Pd₂Rh₂Sb in Cmmm, no. 65 | ML-GGA-PBEsol | bulk modulus B 203 GPa
(H3O)2KGaF6 in Pa-3 | ML-r²SCAN | valence-band hole effective mass 26.9 m_0
GaAl₃Mn₄ in Im-3m, no. 229 | ML-r²SCAN | predicted energy band gap 0.00 eV
interface between Ir₂Si and β-Ga₂O₃(100) | ML-r²SCAN | γ_int 1.25 J/m²
MoWS₄ in P-6m2, no. 187, Nb_Mo center | ML-HSE (remark: further charges may be stable) | transition level ε(0/−1) measured from the VBM 0.09 eV
amorphous Si70La24W6 oxide | ML-r2SCAN+rVV10 (remark: a learned potential made the glass) | E-modulus 63 GPa
Pm-3m Sc3InN(100) on P2/c InNbO4(010) | ML-r2SCAN+rVV10 (remark: this method failed a lab check) | work of separation (WoS) 2.74 J/m²
YGa7 in I4/mmm | ML-r²SCAN | predicted energy band gap 0.00 eV